However they are worded, all statements below give machine-learned estimates of the named method's results, not calculations or measurements. Some random noise has been added.

The value we adopt for the ML-estimated r²SCAN+rVV10 relaxed interfacial work of separation of an interface holding 9.6e14 boron atoms per square centimetre between K(110) and Ti-terminated Ti2AlN(0001) (remark: this method has passed no lab check, and failed one on pairs that react) is 1.6 J/m².
Evaluating the relaxed work of separation (cost per unit area of detaching the film, with the impurity on the more favourable face) for the Sb(0001)/β-gallia-structured Al2O3(100) interface after the addition of 8.2 fluorine atoms per square nanometre (remark: this method failed a lab check: a work of adhesion's change between two substrates) with ML-estimated r²SCAN+rVV10 gives 0.2 J/m².
System: Co(0001) bonded to CaF2(111) with oxygen at a coverage of 1/2 ML in between (remark: not checked against measurements); functional: ML-estimated DFT-r2SCAN; impurity-modified work of separation: 0.1 J/m².
The relaxed separation energy per unit area that ML-estimated DFT-r2SCAN assigns to the Ca(001)/WC-terminated W2C(110) junction incorporating boron at 1/4 monolayer coverage (remark: not checked against measurements) is 2.1 J/m².
Turning to Ta2C(01-11) coated with Nb(110), with a sheet density of 1.3e15 manganese atoms per cm² at the boundary (remark: this method has passed no lab check, and failed one on pairs that react), the ML-estimated r²SCAN+rVV10 work of separation (relaxed separated slabs minus the joined interface, per unit area, with the impurity on its preferred side) amounts to about 5.06 J/m².
In the case of Re(0001) on TaN-terminated ε-TaN-structured TaN(11-21) with nitrogen impurities at 3.8e14 cm⁻² where the two meet (remark: this method has passed no lab check, and failed one on pairs that react), the relaxed separation energy per unit area from ML-estimated r²SCAN+rVV10 is 3.5 J/m².
As for a layer of Pb(111) on a substrate of NbB(010) with carbon at a coverage of 1.55 ML sandwiched between them (remark: this method has passed no lab check, and failed one on pairs that react), the interfacial work of separation (both surfaces relaxed, impurity retained by the one that binds it more strongly) with ML-estimated r²SCAN+rVV10 comes out at 0.82 J/m².
The impurity-modified work of separation for corundum-structured In2O3(0001) covered first with chlorine impurities at 1.1e15 cm⁻² and then with Ag(001) (remark: this method failed a lab check: a work of adhesion's change between two substrates), according to ML-estimated r²SCAN+rVV10, is about 0.41 J/m².
The ML-estimated DFT-r2SCAN prediction for the work of adhesion (energy per area to part the interface into relaxed surfaces, leaving the impurity where the energy is lower) of YTaO4(010) covered first with 1/3 ML of magnesium and then with TiN(001) (remark: not checked against measurements) is 0.6 J/m².
The film-substrate work of separation (including relaxation, with the impurity remaining on the surface where it is more stable) obtained with ML-estimated r²SCAN+rVV10 for K(110) on LaAlO3(11-20) with 8.2e14 chlorine atoms per square centimetre trapped beneath the film (remark: this method failed a lab check: a work of adhesion's change between two substrates) is 0.4 J/m².
Using ML-estimated DFT-r2SCAN, we find that the interfacial work of separation for In(101) on N-terminated tungsten carbide-structured TaN(0001) with 4.5e14 atoms/cm² of chlorine between them (remark: not checked against measurements) is 1.1 J/m².
With ML-estimated r²SCAN+rVV10, the separation energy per unit area (after relaxation, impurity kept on the side that minimizes the energy) for Cu(111) on LiF(110) with 0.55 ML of carbon where the two meet (remark: this method failed a lab check: a work of adhesion's change between two substrates) is about 0.6 J/m².
